Ag(111) contact to 1L SnS2 by ML-r2SCAN+rVV10 with HSE06 band edges (remark: this method failed a lab check) -> ΦBn 0.14 eV
RhTe2 contact to 1L Sb2Te3 by ML-r2SCAN+rVV10 with HSE06 band edges (remark: this method failed a lab check) -> ΦBn 0.24 eV
PtTe contact to 1L SnSe by ML-r2SCAN+rVV10 with HSE06 band edges (remark: this method failed a lab check) -> ΦBn 1.23 eV
Td-WTe2 contact to 1L arsenene by ML-r2SCAN+rVV10 with HSE06 band edges (remark: this method failed a lab check) -> ΦBn 1.18 eV
Pb(110) contact to 1L PbI2 by ML-r2SCAN+rVV10 with HSE06 band edges (remark: this method failed a lab check) -> ΦBn -0.28 eV
monolayer SnS on Pd(110) by ML-r2SCAN+rVV10 with HSE06 band edges (remark: this method failed a lab check) -> ΦBn 0.95 eV
VS2 contact to 1L MoTe2 by ML-r2SCAN+rVV10 with HSE06 band edges (remark: this method failed a lab check) -> ΦBn 1.30 eV
Pt(100) contact to 1L GeSe by ML-r2SCAN+rVV10 with HSE06 band edges (remark: this method failed a lab check) -> ΦBn 0.82 eV
monolayer PdSe2 on NbC(100) by ML-r2SCAN+rVV10 with HSE06 band edges (remark: this method failed a lab check) -> ΦBn 0.72 eV
monolayer BiOI on Td-WTe2 by ML-r2SCAN+rVV10 with HSE06 band edges (remark: this method failed a lab check) -> ΦBn -0.10 eV
NbC(100) contact to 1L ZrSe2 by ML-r2SCAN+rVV10 with HSE06 band edges (remark: this method failed a lab check) -> ΦBn 0.23 eV
Fe(110) contact to 1L PtS2 by ML-r2SCAN+rVV10 with HSE06 band edges (remark: this method failed a lab check) -> ΦBn 1.30 eV